Estimated by a model fitted to DFT

Fm-3m InTe(100) on Pm-3m FeNi3(111) was studied in ML-estimated r²SCAN+rVV10, where its interface separation energy equals 1.92 J/m2. P-3m1 La2O2S(0001) on F-43m GaAs(111)A was studied in ML-estimated r²SCAN+rVV10, where its interface separation energy equals 1.2 J/m2. tetragonal HfO2(100) on top of rhombohedral RbDyS2(10-14) was studied in ML-estimated r²SCAN+rVV10, where its interface separation energy equals 1.01 J/m2. cubic Pd(110) on top of cubic Xe(110) was studied in ML-estimated r²SCAN+rVV10 (remark: this method failed a lab check: work of separation), where its interface separation energy equals 0.29 J/m2. Within ML-estimated r²SCAN+rVV10, Ta(110) on a SrMoO4(001) substrate (remark: this method failed a lab check: a work of adhesion's change between two substrates) is found to have a work of interfacial separation per unit area of 1.77 J/m2. tetragonal Pb2ZrTiO6(100) [perovskite (110)] on top of cubic ZnAl2O4(110) was studied in ML-estimated r²SCAN+rVV10, where its interface separation energy equals 2.89 J/m2. Within ML-estimated r²SCAN+rVV10, cubic Ta(100) on top of tetragonal Ba3In2O6(001) (remark: this method failed a lab check: work of separation) is found to have an interface separation energy of 2.32 J/m2. Within ML-estimated r²SCAN+rVV10, W(110) (Im-3m) on top of hexagonal NbN(10-11) is found to have an interface separation energy of 4.31 J/m2. Within ML-estimated r²SCAN+rVV10, cubic Rh(111) on top of tetragonal K2MgH4(001) (remark: this method failed a lab check: work of separation) is found to have an interface separation energy of 1.19 J/m2. Within ML-estimated r²SCAN+rVV10, cubic NbFeSb(100) on top of tetragonal AgGaS2(101) is found to have an interface separation energy of 1.85 J/m2. Within ML-estimated r²SCAN+rVV10, cubic SrMg(100) on top of cubic Ge(110) (remark: this method failed a lab check: work of separation) is found to have an interface separation energy of 1.98 J/m2. hexagonal Sr(10-11) on top of hexagonal AlB2(0001) was studied in ML-estimated r²SCAN+rVV10, where its interface separation energy equals 2.47 J/m2.